Estimates for ideal, clean interfaces

We ran ML-predicted r2SCAN+rVV10 on a cementite-type Cr3C (010)/L12 ThRh3 (110) junction and found that its work of separation W_sep is 5.4 J/m^2.
When a tetragonal NbPd3 (101)/cubic niobium nitride (100) junction is calculated with ML-predicted r2SCAN+rVV10, the work of separation W_sep is 3.06 J/m^2.
When Fm-3m TaN(100) on Fm-3m NaCl(100) is calculated with ML-predicted r2SCAN+rVV10 (remark: this method failed a lab check: work of separation), the work of separation W_sep is 0.35 J/m^2.
When a fcc gold (111)/chalcopyrite magnesium germanium phosphide (101) junction is calculated with ML-predicted r2SCAN+rVV10 (remark: this method failed a lab check: work of separation), the work of separation W_sep is 1.55 J/m^2.
We ran ML-predicted r2SCAN+rVV10 on a cubic HoTl (110)/tetragonal copper gallium sulfide (101) junction (remark: this method failed a lab check: work of separation) and found that its work of separation W_sep is 1.93 J/m^2.
When a pyrite-type palladium diantimonide (111)/α-Ti3SiC2 (0001) junction is calculated with ML-predicted r2SCAN+rVV10, the work of separation W_sep is 3.43 J/m^2.
When a hexagonal molybdenum monocarbide (10-10)/rutile cobalt(II) fluoride (101) junction is calculated with ML-predicted r2SCAN+rVV10 (remark: this method failed a lab check: work of separation), the work of separation W_sep is 1.03 J/m^2.
When a MAX-phase Zr2InN (0001)/trigonal SrMg2N2 (10-11) junction is calculated with ML-predicted r2SCAN+rVV10 (remark: this method failed a lab check: work of separation), the work of separation W_sep is 1.12 J/m^2.
We ran ML-predicted r2SCAN+rVV10 on a cubic ZrRu (100)/α-W (110) junction and found that its work of separation W_sep is 5.4 J/m^2.
We ran ML-predicted r2SCAN+rVV10 on a tetragonal TiAlN2 (001) [rock salt (100)]/orthorhombic Pd3S (110) junction and found that its work of separation W_sep is 2.58 J/m^2.
When an orthorhombic molybdenum diphosphide (111)/fcc cobalt (111) junction is calculated with ML-predicted r2SCAN+rVV10, the work of separation W_sep is 3.53 J/m^2.
We ran ML-predicted r2SCAN+rVV10 on a tetragonal Ta2Se (001)/cubic tin telluride (100) junction (remark: this method failed a lab check: work of separation) and found that its work of separation W_sep is 0.42 J/m^2.
We ran ML-predicted r2SCAN+rVV10 on an orthorhombic IrGe (011)/hexagonal Ti2InN (0001) junction and found that its work of separation W_sep is 4.39 J/m^2.
When P63/mmc Pt2Si3(0001) on P-3m1 ZrSe2(0001) is calculated with ML-predicted r2SCAN+rVV10 (remark: this method failed a lab check: work of separation), the work of separation W_sep is 1.29 J/m^2.
When an AlB2-type yttrium disilicide (10-11)/orthorhombic scandium monogermanide (010) junction is calculated with ML-predicted r2SCAN+rVV10, the work of separation W_sep is 1.69 J/m^2.
We ran ML-predicted r2SCAN+rVV10 on a marcasite-type nickel diantimonide (101)/β-Mg2Si (110) junction (remark: this method failed a lab check: work of separation) and found that its work of separation W_sep is 1.26 J/m^2.
We ran ML-predicted r2SCAN+rVV10 on a cubic magnesium sulfide (100)/tetragonal BST50 (110) [perovskite (100)] junction and found that its work of separation W_sep is 0.57 J/m^2.
When a cubic LaPt2 (110)/cubic AuZn (110) junction is calculated with ML-predicted r2SCAN+rVV10, the work of separation W_sep is 2.59 J/m^2.
When Fm-3m YSe(100) on I-42d CuInS2(110) is calculated with ML-predicted r2SCAN+rVV10 (remark: this method failed a lab check: work of separation), the work of separation W_sep is 1.24 J/m^2.
We ran ML-predicted r2SCAN+rVV10 on a C15 NdMg2 (100)/cubic indium phosphide (100) junction (remark: this method failed a lab check: work of separation) and found that its work of separation W_sep is 2.84 J/m^2.
We ran ML-predicted r2SCAN+rVV10 on a tetragonal Zr3Te (100)/MoSi2-type TaNi2 (001) junction and found that its work of separation W_sep is 3.45 J/m^2.
When nickel (001) on top of platinum silicide (111) is calculated with ML-predicted r2SCAN+rVV10 (remark: this method has passed no lab check, and failed one on pairs that react), the work of separation W_sep is 3.75 J/m^2.
We ran ML-predicted r2SCAN+rVV10 on a trigonal silicon ditelluride (0001)/CsCl-type thorium monotelluride (110) junction and found that its work of separation W_sep is 1.57 J/m^2.
When a MAX-phase Ti2GaN (0001)/bcc cesium (110) junction is calculated with ML-predicted r2SCAN+rVV10, the work of separation W_sep is 0.82 J/m^2.
We ran ML-predicted r2SCAN+rVV10 on Pm-3m KNiF3(100) on P4/nmm LiOH(001) and found that its work of separation W_sep is 0.56 J/m^2.
When a trigonal silicon ditelluride (0001)/trigonal AgScSe2 (10-10) junction is calculated with ML-predicted r2SCAN+rVV10 (remark: this method failed a lab check: work of separation), the work of separation W_sep is 0.3 J/m^2.
When Im-3m Na(100) on C2/m CuAl(11-2) is calculated with ML-predicted r2SCAN+rVV10, the work of separation W_sep is 1.16 J/m^2.
We ran ML-predicted r2SCAN+rVV10 on a cubic ZrMo2 (111)/α-Ta (110) junction and found that its work of separation W_sep is 5.7 J/m^2.
When a trigonal tantalum hemicarbide (0001)/tetragonal BaNb7O9 (001) junction is calculated with ML-predicted r2SCAN+rVV10, the work of separation W_sep is 2.01 J/m^2.
When a cubic Ni3Ge (111)/cubic barium fluoride (110) junction is calculated with ML-predicted r2SCAN+rVV10 (remark: this method failed a lab check: work of separation), the work of separation W_sep is 0.45 J/m^2.
When a CsCl-type PrCd (100)/tetragonal Sr4P2O (001) junction is calculated with ML-predicted r2SCAN+rVV10 (remark: this method failed a lab check: work of separation), the work of separation W_sep is 1.07 J/m^2.
When a tetragonal Sr2Nb5O9 (001)/indium monoselenide (0001) [P-6m2] junction is calculated with ML-predicted r2SCAN+rVV10 (remark: this method failed a lab check: work of separation), the work of separation W_sep is 0.86 J/m^2.